LuLa3O6 in C2, Zn on La's site / ML-r2SCAN with HSE06 band edges (remark: further charges may be stable) / transition level ε(0/-) measured from the VBM 1.17 eV
barium gold oxide (Ba5Au2O8) in I4/mmm, hydrogen in an interstitial position / an ML model of the study of a defect (r2SCAN, against HSE06's band edges) (remark: further charges may be stable) / defect formation energy E_f (EF at midgap, most favorable chemical potentials) 0.80 eV
lanthanum lead sulfide (LaPbS3) in P2_1/c / ML-r2SCANh / εs 30.0
strontium fluorovanadate in P6_3/m, sodium on the strontium site, at the chemical potential limit most favorable to the defect / ML-r2SCAN with HSE06 band edges (remark: further charges may be stable) / defect formation enthalpy with the Fermi energy at midgap 0.37 eV
Ni2CrS4 in Imma, (001) surface / ML-r²SCAN / workfunction 5.68 eV
Li2BaSiS4 in I-42m, at 300 K / ML-r²SCAN / phonon thermal conductivity of the isotopically pure crystal 3.7 W/mK
MgCo2 in I4/mmm, Co migration by the interstitial mechanism, path: the easiest / ML-r2SCAN on a learned potential's paths / migration energy barrier 0.28 eV
tetragonal ZnF2(110) on top of trigonal Pd3P2S8(0001) / ML-r2SCAN+rVV10 (remark: this method failed a lab check) / interfacial work of separation 0.19 J/m^2
LaMn2PSb in Cmcm / ML-r²SCAN / shear modulus G 43.9 GPa
K2OS2Ti in P2_1/c / ML-r2SCAN+rVV10 / shear modulus G 13.0 GPa
amorphous Si67Ca17Ba16 oxynitride with 37% N / ML-r2SCAN+rVV10 (remark: a learned potential made the glass) / material density 3.37 g/cc
β-Al1.5In0.5O3/β-Al0.5In0.5GaO3 on β-AlGaO3(010) / an ML model of a dielectric-dependent hybrid with spin–orbit coupling (remark: this method failed a lab check) / ΔEv (β-Al1.5In0.5O3 relative to β-Al0.5In0.5GaO3) -0.47 eV